Read every value below as a machine-learned estimate of what the stated method would give, not as a calculation or measurement. Some random noise has been added.

At the ML-predicted HSE06 level, the defect-pair binding energy (all species neutral, positive for attraction) for a vacancy left by a missing S atom paired with Cr at a site normally held by W at nearest-neighbour distance in monolayer WS2 is 1.0 eV.
The ML-predicted r2SCAN value of the best-site segregation energy (interface minus semiconductor interior) for an interstitial B atom at the interface of Zr5Ge3 (Mn5Si3 type) on Si(001) (remark: an idealized interface) is -3.91 eV.
For substitutional As in the interfacial region of amorphous La0.6Sc0.4O1.5/SiGe(001) (remark: an idealized interface; a learned potential made the glass), ML-predicted r2SCAN gives the segregation energy (negative when the best interface site is more stable than a site inside the semiconductor) as about -0.3 eV.
The table lists the ML-predicted HSE06 incremental binding energy (separate cluster and interstitial minus the combined complex, all neutral) for an extra Cu atom between lattice sites bound to a vacancy decorated with one In on adjacent substitutional sites in Si as 2.81 eV.
We consider a defect pair in α-Al2O3 with the Re-on-Al substitution next to Te at a site normally held by O, for which the ML-predicted HSE06 binding energy (cost of moving the two defects far apart, all species neutral) is 1.8 eV.
In the ML-predicted HSE06 description of substitutional Ag on the Ge site as a nearest neighbour of the Au-on-Si substitution in SiGe (F-43m) (remark: all defects neutral), the pairwise binding energy is about 0.6 eV.
Using ML-predicted HSE06, we find that the binding energy (drop in energy from two distant neutral defects to one neutral pair) for Au substituting for Ge directly beside N at an interstitial site in germanium is 0.97 eV.
This section concerns the Ga-on-Ge substitution at the interface of La on Ge(111) (remark: an idealized interface), whose interface segregation energy (referenced to the dopant inside the semiconductor, negative if the best interface site attracts it) in ML-predicted r2SCAN is -1.0 eV.
Q: What is the ML-predicted HSE06 pair binding energy for a defect pair in Si (Fd-3m) with a single N interstitial next to the Sr-on-Si substitution (remark: all defects neutral)? A: about 2.4 eV.
For the overall binding energy of a vacancy with one In and one Be on neighbouring lattice sites in germanium (remark: all defects neutral), ML-predicted HSE06 yields 1.65 eV.
For reference, the ML-predicted r2SCAN interfacial dopant segregation energy for As substituting for Si at the boundary between Si(111) and a film of Y2In (remark: an idealized interface) is -1.9 eV.
Q: What is the ML-predicted HSE06 interstitial binding energy (relative to the existing neutral cluster and a distant neutral interstitial, positive if bound) for the Ti interstitial attached to the vacancy-dopant cluster As4V in germanium? A: 2.2 eV.
Next is a defect pair in SiGe with Pt on the Ge sublattice next to a single Hf interstitial, where ML-predicted HSE06 puts the pairing energy (isolated neutral defects minus neutral pair, positive if bound) at 2.08 eV.
Turning to the Br_O substitutional defect and Hf at a site normally held by Al on neighbouring sites in θ-Al2O3, the ML-predicted HSE06 pairing energy (isolated neutral defects minus neutral pair, positive if bound) amounts to 0.3 eV.
Turning to the 1NN complex of the Li-on-Ge substitution with S at a site normally held by Si in SiGe, ordered as zinc blende (the real alloy is random), the ML-predicted HSE06 defect-pair binding energy (all species neutral, positive for attraction) amounts to 3.13 eV.
For Na(110) on Ru-ended RuSi(111) (caesium chloride structure) with 0.33 ML of Cl trapped beneath the film (remark: not checked against measurements), the work of separation (relaxed, with the impurity staying on whichever surface gives the lower energy) expected from ML-predicted r2SCAN is 1.3 J/m2.
For the product of Ag at an interstitial site falling into a vacant La site in rhombohedral LaAlO3, we find the ML-predicted HSE06 pair dissociation energy (energy needed to split the neutral pair into isolated neutral defects) to be 8.6 eV.
Within ML-predicted HSE06, the defect-defect binding energy for the N interstitial and Re at a site normally held by Ge on neighbouring sites in Ge (Fd-3m) (remark: all defects neutral) comes to 2.4 eV.
